Rough figures, taken from calculations and perturbed at random.

We report the approximate r²SCAN+rVV10 with HSE06 band edges hole barrier for P63/mcm Y5Ge3(0001) on R-3m GeSb2Te4(0001) (remark: this method failed a lab check: a barrier's change between two metals on one substrate) as 0.46 eV.
The energy relative to the main interface site (as an interstitial, in the interior of Si0.75Ge0.25) that approximate r2SCAN assigns to O in an interfacial interstitial site of the Si-on-Si0.75Ge0.25(001) heterostructure (1.66·10¹⁴ at./cm²) (remark: the alloy is an ordered stand-in; a nearly equal site gives another shift) is about -0.02 eV.
The unrelaxed work of separation obtained with approximate r2SCAN for Bi3Mn on amorphous ZrO2 (remark: a learned potential made the glass) is 0.6 J/m².
The approximate r2SCAN value of the unrelaxed work of separation for the largely disordered Ru3Sr/a-Al2O3 interface, interfacial oxygen 7 nm⁻² (remark: a learned potential made the glass) is about 2.3 J/m².
In this work, the transition level above valence band (+4/+2) for the hydrogen–nitrogen complex (H_i–N_O) in rhombohedral perovskite AlLaO3 (remark: the host may rearrange around N_O–H_i(+2)) at the approximate HSE06 level is 1.39 eV.
The value we adopt for the approximate r²SCAN (Ansatz, on VASP's structure, k points: 4) shift of the electron barrier of the Si0.5Ge0.5/amorphous Ti0.50(Si,Ge)0.50 interface (sample 12) with P in place of Si at site 2 of layer 2 (neighboring atoms: 2 Ge and 2 Si) is -0.48 eV.
Applied to P in place of N at the interface of Al0.25Ga0.75N on GaN(0001) (2.85×10¹⁴ per cm²), approximate HSE06 gives the energy relative to the main interface site (in place of N, in the interior of Al0.25Ga0.75N) as about 0.3 eV.
We consider Er3Si5 on Si(110), with segregated Mg (remark: this method failed its lab check; 4f levels left out), for which the approximate r²SCAN with HSE06 band edges electron barrier is 0.97 eV.
Here the electron barrier for R-3m Bi(01-12) on R-3c Ga2O3(0001) (remark: this method failed a lab check: a barrier's change between two metals on one substrate) is given by approximate r²SCAN+rVV10 with HSE06 band edges as about 1.72 eV.
What does approximate HSE06 give for the binding energy (positive if they attract) (between neutral defects) of Ca on Ga's site next to Mn on Ga's site in wurtzite GaN (P63mc)? 1.0 eV.
Here the metastable transition level below conduction band (+1/0) for the vacancy–carbon complex (V_O–C_O) in HfO4Zr (Pc, ordered arrangement of the alloy atoms) is given by approximate HSE06 as about 3.36 eV.
Our approximate r²SCAN+rVV10 with HSE06 band edges estimate of the electron barrier from the lower sheet into the upper for YOI/SnO bilayer is -0.49 eV.
The approximate r2SCAN data give the solute-vacancy binding energy (positive if they attract) for the aluminum–vacancy pair moving on the tungsten sublattice in W (Im-3m, bcc) as 0.2 eV.
The approximate PBE0 prediction for the binding energy (positive if they attract) (Nb_Zr(-1) + Sc_Zr(-1) → Nb_Zr–Sc_Zr(-2)) of Nb on Zr's site next to Sc on Zr's site in monoclinic ZrO2 (P21/c) is 0.14 eV.
